# Surrogate-model predictions for known or invented materials

monoclinic TmSeO3F (P2_1/c), interstitial O; ML-DFT-HSE06 (remark: further charges may be stable; 4f levels left out); charge-state transition level (+/0) referenced to the VBM 0.93 eV
Ca4HfN4 (P-1), La on Ca's site; ML-r²SCAN with HSE06 band edges (remark: further charges may be stable); charge-state transition level (+/0) referenced to the VBM 2.21 eV